Surrogate-model predictions

Cu3Au(111)/BaSO4(100) (baryte type)
functional: ML-predicted r2SCAN+rVV10
remark: this method failed a lab check: a work of adhesion's change between two substrates
separation work: 0.51 J/m^2

tetragonal CuAl2(211) on a monoclinic PbTi3O7(001) substrate
functional: ML-predicted r2SCAN+rVV10
remark: this method failed a lab check: work of separation
ideal work of separation (W_sep): 1.34 J/m^2

cubic C(111) on a rhombohedral GeSb2Te4(0001) substrate
functional: ML-predicted r2SCAN+rVV10
ideal work of separation (W_sep): 1.08 J/m^2

cubic ZrN(100) on a cubic MgPd(111) substrate
functional: ML-predicted r2SCAN+rVV10
ideal work of separation (W_sep): 2.16 J/m^2

cubic Co2MnSi(110) on an orthorhombic SrSnO3(001) substrate
functional: ML-predicted r2SCAN+rVV10
remark: this method failed a lab check: work of separation
ideal work of separation (W_sep): 2.05 J/m^2

fcc Pd(100) on a cubic ZrRh3(110) substrate
functional: ML-predicted r2SCAN+rVV10
ideal work of separation (W_sep): 4.44 J/m^2

hexagonal Zr5Si3(10-10) on a cubic ZrOS(110) substrate
functional: ML-predicted r2SCAN+rVV10
remark: this method failed a lab check: work of separation
ideal work of separation (W_sep): 2.56 J/m^2

tetragonal FeNi(001) on a hexagonal Zr(10-11) substrate
functional: ML-predicted r2SCAN+rVV10
ideal work of separation (W_sep): 3.77 J/m^2

tetragonal BaNb4O6(001) on a monoclinic As2Se3(010) substrate
functional: ML-predicted r2SCAN+rVV10
remark: this method failed a lab check: work of separation
ideal work of separation (W_sep): 0.72 J/m^2

rhombohedral SrCN2(11-20) on an orthorhombic RuAs2(010) substrate
functional: ML-predicted r2SCAN+rVV10
ideal work of separation (W_sep): 0.78 J/m^2

I41/amd WB(001) on C2/m Pt3Si(10-1)
functional: ML-predicted r2SCAN+rVV10
ideal work of separation (W_sep): 3.46 J/m^2

cubic TiC(100) on a rhombohedral Ba3Nb2O8(0001) substrate
functional: ML-predicted r2SCAN+rVV10
remark: this method failed a lab check: work of separation
ideal work of separation (W_sep): 0.37 J/m^2

hexagonal MnBi(10-10) on a cubic PdCu3(110) substrate
functional: ML-predicted r2SCAN+rVV10
ideal work of separation (W_sep): 2 J/m^2

P42/mnm MgSb2O6(001) on P213 RuSi(100)
functional: ML-predicted r2SCAN+rVV10
ideal work of separation (W_sep): 3.59 J/m^2

Mo(110)/TiSi2(001) (C49 structure)
functional: ML-predicted r2SCAN+rVV10
remark: this method has passed no lab check, and failed one on pairs that react
separation work: 4.07 J/m^2

P213 CoSi(111) on R-3m MoB2(10-14)
functional: ML-predicted r2SCAN+rVV10
ideal work of separation (W_sep): 3.81 J/m^2

L12 ThRh3(111) on a rhombohedral Ga2O3(0001) substrate
functional: ML-predicted r2SCAN+rVV10
remark: this method failed a lab check: work of separation
ideal work of separation (W_sep): 2.15 J/m^2

monoclinic Sr2Ru3O10(100) on an orthorhombic FeSe2(001) substrate
functional: ML-predicted r2SCAN+rVV10
remark: this method failed a lab check: work of separation
ideal work of separation (W_sep): 0.91 J/m^2

tetragonal FePt(101) on a cubic MgAg(110) substrate
functional: ML-predicted r2SCAN+rVV10
ideal work of separation (W_sep): 3.09 J/m^2

orthorhombic TiSi(001) on a monoclinic SrSiO3(10-1) substrate
functional: ML-predicted r2SCAN+rVV10
remark: this method failed a lab check: work of separation
ideal work of separation (W_sep): 1.21 J/m^2

tetragonal Pd4Se(110) on a fcc Cu(111) substrate
functional: ML-predicted r2SCAN+rVV10
ideal work of separation (W_sep): 3.26 J/m^2

cubic TiC(100) on a cubic MgPd(110) substrate
functional: ML-predicted r2SCAN+rVV10
ideal work of separation (W_sep): 1.92 J/m^2

rhombohedral AlF3(0001) on a trigonal GaAsO4(0001) substrate
functional: ML-predicted r2SCAN+rVV10
ideal work of separation (W_sep): 1.72 J/m^2

fcc Cu(111) on a tetragonal HfH2(112) substrate
functional: ML-predicted r2SCAN+rVV10
ideal work of separation (W_sep): 2.61 J/m^2

hexagonal TaSi2(10-10) on a cubic Ge(110) substrate
functional: ML-predicted r2SCAN+rVV10
remark: this method failed a lab check: work of separation
ideal work of separation (W_sep): 2.49 J/m^2

Al(001)/TaN-terminated Ta2N(11−21) (ε-Fe2N type)
functional: ML-predicted r2SCAN+rVV10
remark: this method has passed no lab check, and failed one on pairs that react
separation work: 3.08 J/m^2

tetragonal WSi2(001) on a tetragonal Nb5Te4(100) substrate
functional: ML-predicted r2SCAN+rVV10
ideal work of separation (W_sep): 0.85 J/m^2

Pnnm NiSb2(010) on Pnma NdBO3(100)
functional: ML-predicted r2SCAN+rVV10
remark: this method failed a lab check: work of separation
ideal work of separation (W_sep): 0.69 J/m^2

rock-salt KI(100) on a trigonal La2O2S(0001) substrate
functional: ML-predicted r2SCAN+rVV10
ideal work of separation (W_sep): 0.27 J/m^2

hexagonal TaB2(10-11) on a rhombohedral Y2C(0001) substrate
functional: ML-predicted r2SCAN+rVV10
ideal work of separation (W_sep): 2.79 J/m^2

tetragonal TiAl(110) on a rhombohedral LaCuO2(01-12) substrate
functional: ML-predicted r2SCAN+rVV10
remark: this method failed a lab check: work of separation
ideal work of separation (W_sep): 1.75 J/m^2

In(101) on K-ended KMgF3(001) (cubic perovskite structure)
functional: ML-predicted r2SCAN+rVV10
remark: this method failed a lab check: a work of adhesion's change between two substrates
separation work: 0.27 J/m^2